# Surrogate-model predictions

When La2CuAg (P4/mmm) is calculated with ML-DFT (r2SCAN), the E_form is -0.17 eV/atom.
We ran ML-r²SCAN+rVV10 with HSE06 band edges on a CaMg2Bi2(0001)/Ge(100) heterostructure and found that its valence band offset of CaMg2Bi2 with respect to Ge is 0.15 eV.
We ran ML-r²SCAN+D3 on amorphous Si0.21Se0.66S0.13 (remark: a learned potential made the glass) and found that its predicted band gap excluding tail states is 2.03 eV.
We ran ML-hybrid DFT (HSE06) on Nb4V6MoAs2W3O24 (P21/c) and found that its high-frequency relative permittivity is 7.70.
We ran ML-RPBE on Hf2SrN(1 5 0) surface (Cmcm) and found that its adsorption energy of CH3 calculated with the RPBE functional is -0.05 eV.
When CdCoV4O12 (C2) is calculated with ML-HSE06, on the structure from r²SCAN+U, the high-frequency relative permittivity is 3.95.
When the interface between ScAu and AlN(10-10) is calculated with ML-DFT (r2SCAN), the interface energy per unit area is 1.04 J m-2.
We ran ML-HSE06 with spin–orbit coupling on the interface of ZnCdS (Zn fraction 0.5) with InGaAs (In fraction 0.0625), (110) orientation, at the in-plane lattice constant of GaAs (remark: this method failed a lab check) and found that its conduction band offset of In0.0625Ga0.9375As with respect to Zn0.5Cd0.5S is 0.20 eV.
We ran ML-DFT (r2SCAN) on Y4RhAg3 (P4/mmm) and found that its E_form is -0.46 eV/atom.
We ran ML-r²SCAN on a learned potential's paths on Pb migration by the interstitial mechanism in Pb3Ga3Ge2NbO14 (P321) (charge: 2, path: the easiest) and found that its migration energy barrier is 0.30 eV.
When the (11-20) surface of P2SeSN2 (R3m) is calculated with ML-r²SCAN+rVV10, the ionization potential (IP) is 6.21 eV.
We ran ML-DFT (r2SCAN) on Li2BeCl4 (I-42m) and found that its predicted band gap is 6.83 eV.
We ran ML-r²SCAN+rVV10 on Mg(0001) on Si3N4(0001) (β-silicon nitride structure) (remark: this method failed a lab check) and found that its ideal work of separation (W_sep) is 1.58 J m-2.
When Au5Sn on H-terminated diamond(111) is calculated with ML-r²SCAN with HSE06 band edges (remark: this method failed a lab check), the Ec − EF at the interface is 4.81 eV.
When the (11-1) surface of Pb2P2Se6 (P21/c) is calculated with ML-r²SCAN+rVV10, the ionization potential (IP) is 5.76 eV.
We ran ML-r²SCAN+rVV10 with HSE06 band edges on an orthorhombic BaTiO3(100)/TiCoSb(100) heterostructure and found that its valence band offset of BaTiO3 with respect to TiCoSb is -2.54 eV.
When In7Pt (R3m) is calculated with ML-r²SCAN+rVV10, the predicted band gap is 0.00 eV.
When the (001) surface of TiAgAu2P5 (P21/m) is calculated with ML-r²SCAN+rVV10, the surface formation energy is 0.81 J m-2.
When Ge4TeSe2S (P-1) (temperature: 300) is calculated with ML-DFT (r2SCAN), the average LTC at 300 K excluding isotope scattering, from r2SCAN Boltzmann transport calculations is 2.73 W/mK.
We ran ML-r²SCAN+U+rVV10 on Ti3Si2Ir3N6O6 (P-1) and found that its electron effective mass is 2.9 m_0.
We ran ML-DFT (r2SCAN) on the interface between crystalline Hf3TiN4 and amorphous HfO2, interfacial oxygen 4.5 nm⁻² (remark: a learned potential made the glass) and found that its ideal work of separation with unrelaxed surfaces is 5.34 J m-2.
We ran ML-r²SCAN+rVV10 with HSE06 band edges on LuS(100) deposited on ScN(110) (F-43m) (remark: this method failed a lab check) and found that its Ec − EF at the interface is 0.72 eV.
We ran ML-DFT (r2SCAN) on the interface between crystalline Sc3Zr and amorphous HfO2 (remark: a learned potential made the glass; this method failed a lab check) and found that its effective work function is 3.43 eV.
We ran ML-DFT (r2SCAN) on Cu4WO5 (P42nm) and found that its clamped-ion permittivity ε∞ computed with the r2SCAN functional is 7.02.